Be2Fe on 6H-SiC(0001)
functional: ML-DFT (r2SCAN)
interfacial energy per unit area (γ<sub>int</sub>): 2.68 J/m^2

NbCr2 on c-BN(001)
functional: ML-DFT (r2SCAN)
interfacial energy per unit area (γ<sub>int</sub>): 3.59 J/m^2

c-BN(110) contacted by NbB<sub>2</sub>
functional: ML-DFT (r2SCAN)
interfacial energy per unit area (γ<sub>int</sub>): 3.87 J/m^2

ZnO(0001) contacted by FeB<sub>4</sub>
functional: ML-DFT (r2SCAN)
interfacial energy per unit area (γ<sub>int</sub>): 0.83 J/m^2

Cd<sub>2</sub>SeTe(001) contacted by VIr<sub>3</sub>
functional: ML-DFT (r2SCAN)
interfacial energy per unit area (γ<sub>int</sub>): 1.48 J/m^2

c-BN(110) contacted by ZrW<sub>2</sub>
functional: ML-DFT (r2SCAN)
interfacial energy per unit area (γ<sub>int</sub>): 3.32 J/m^2

Si(001) contacted by ScGa, with interfacial Ga
functional: ML-DFT (r2SCAN)
interfacial energy per unit area (γ<sub>int</sub>): 0.21 J/m^2

Er5Ga3 on AlGaN2(10-10)
functional: ML-DFT (r2SCAN)
interfacial energy per unit area (γ<sub>int</sub>): -0.43 J/m^2

AlSb(110) contacted by La
functional: ML-DFT (r2SCAN)
interfacial energy per unit area (γ<sub>int</sub>): -2.60 J/m^2

ZnTe(001) contacted by TiIr
functional: ML-DFT (r2SCAN)
interfacial energy per unit area (γ<sub>int</sub>): 0.92 J/m^2

InAs(110) contacted by CaSi<sub>2</sub>
functional: ML-DFT (r2SCAN)
interfacial energy per unit area (γ<sub>int</sub>): -0.42 J/m^2

GaAs(001) contacted by Ta<sub>3</sub>Sn
functional: ML-DFT (r2SCAN)
interfacial energy per unit area (γ<sub>int</sub>): 0.73 J/m^2

F-terminated diamond(111) contacted by YB<sub>2</sub>
functional: ML-DFT (r2SCAN)
interfacial energy per unit area (γ<sub>int</sub>): -4.90 J/m^2

InAlAs<sub>2</sub>(001) contacted by La<sub>3</sub>Te<sub>4</sub>
functional: ML-DFT (r2SCAN)
interfacial energy per unit area (γ<sub>int</sub>): 0.39 J/m^2

TaC on ZnTe(110)
functional: ML-DFT (r2SCAN)
interfacial energy per unit area (γ<sub>int</sub>): 1.44 J/m^2

AlGaSb<sub>2</sub>(001) contacted by Zr<sub>3</sub>Cu<sub>4</sub>Si<sub>2</sub>
functional: ML-DFT (r2SCAN)
interfacial energy per unit area (γ<sub>int</sub>): 0.65 J/m^2

ZnSe(001) contacted by WIr
functional: ML-DFT (r2SCAN)
interfacial energy per unit area (γ<sub>int</sub>): 1.79 J/m^2

Ni2In3 on AlGaN2(000-1)
functional: ML-DFT (r2SCAN)
interfacial energy per unit area (γ<sub>int</sub>): 2.08 J/m^2

HfOs on H-terminated diamond(001)
functional: ML-DFT (r2SCAN)
interfacial energy per unit area (γ<sub>int</sub>): 2.79 J/m^2

BeTe(001) contacted by ZrSi<sub>2</sub>
functional: ML-DFT (r2SCAN)
interfacial energy per unit area (γ<sub>int</sub>): 0.23 J/m^2

N-terminated diamond(110) contacted by GdB<sub>6</sub>
functional: ML-DFT (r2SCAN)
interfacial energy per unit area (γ<sub>int</sub>): 4.95 J/m^2

AlN(10-10) contacted by Ni<sub>2</sub>Si
functional: ML-DFT (r2SCAN)
interfacial energy per unit area (γ<sub>int</sub>): 2.38 J/m^2

ZnS(001) contacted by ZrSi
functional: ML-DFT (r2SCAN)
interfacial energy per unit area (γ<sub>int</sub>): -0.04 J/m^2

GaSb(110) contacted by NbCrN
functional: ML-DFT (r2SCAN)
interfacial energy per unit area (γ<sub>int</sub>): 0.50 J/m^2